ML estimates for materials that may not exist

When BIn₂OY₆ (Fm3̄m, no. 225) is calculated with ML-r²SCAN, the longitudinal sound speed is 5.32 km/s.
When gallium oxyhydroxide (Pmn2₁, no. 31) is calculated with ML-r²SCAN+U, the longitudinal sound speed is 7.49 km/s.
When La2YSi2 (P4/mbm) is calculated with ML-r²SCAN, the longitudinal sound speed is 4.90 km/s.
When Ga4IrPt6Rh (R-3m) is calculated with ML-r²SCAN, the longitudinal sound speed is 4.40 km/s.
We ran ML-r²SCAN+U on K2CoP2O7 (P21/c) and found that its longitudinal sound speed is 5.22 km/s.
When Y3Au4V4 (Immm) is calculated with ML-r²SCAN, the longitudinal sound speed is 4.11 km/s.
We ran ML-r²SCAN on Mn₂ScTi₄ (R3̄m, no. 166) and found that its longitudinal sound speed is 5.42 km/s.
We ran ML-r²SCAN+U on BaLaO₆SrW (P1̄, no. 2) and found that its longitudinal sound speed is 5.29 km/s.
We ran ML-r²SCAN on Cu₄NiSr (P6̄m2, no. 187) and found that its longitudinal sound speed is 4.69 km/s.
We ran ML-r²SCAN on Sr3GeN (Pm-3m) and found that its longitudinal sound speed is 4.60 km/s.
We ran ML-r²SCAN+rVV10 on Y2MnSb4 (P-4m2) and found that its longitudinal sound speed is 4.04 km/s.
We ran ML-r²SCAN+rVV10 on rock salt plutonium monobismuthide and found that its longitudinal sound speed is 2.81 km/s.
We ran ML-r²SCAN on Au₉CuIn₂ (P4/mmm, no. 123) and found that its longitudinal sound speed is 3.09 km/s.
When PbIr4Te3 (Im-3) is calculated with ML-r²SCAN, the longitudinal sound speed is 3.95 km/s.
We ran ML-r²SCAN+U on O₈RaRhTa₂ (P1, no. 1) and found that its longitudinal sound speed is 4.66 km/s.
We ran ML-r²SCAN on As₄Ga₅ (I4/m, no. 87) and found that its longitudinal sound speed is 4.25 km/s.